PaNb2As in Cmcm
functional: ML-DFT (r2SCAN)
predicted energy band gap: 0.00 eV

Ra3GeO5 in R3m
functional: ML-DFT (r2SCAN)
predicted energy band gap: 2.55 eV

HfIn6Ni4O17 in Amm2, #38
functional: ML-DFT (r2SCAN)
predicted energy band gap: 0.07 eV

Tb3P2Se in C2/m, #12
functional: ML-r2SCAN+rVV10
remark: 4f levels left out
predicted energy band gap: 0.00 eV

Ni6RuZn in P-6m2, #187
functional: ML-DFT (r2SCAN)
predicted energy band gap: 0.00 eV

La6AlGe2 in Pnma
functional: ML-DFT (r2SCAN)
predicted energy band gap: 0.00 eV

Sc3Ni8Au in R3m, #160
functional: ML-DFT (r2SCAN)
predicted energy band gap: 0.00 eV

Ni2Y2Se5 in I4_1/acd, #142
functional: ML-r2SCAN+U
predicted energy band gap: 0.43 eV

Pd4Pb3 in P-3m1
functional: ML-DFT (r2SCAN)
predicted energy band gap: 0.00 eV

Zr3Mo5N3 in P4/mmm, #123
functional: ML-DFT (r2SCAN)
predicted energy band gap: 0.00 eV

CF3 in Pa-3, #205
functional: ML-r2SCAN+rVV10
predicted energy band gap: 7.71 eV

TlBiSnO6 in P312, #149
functional: ML-DFT (r2SCAN)
predicted energy band gap: 0.12 eV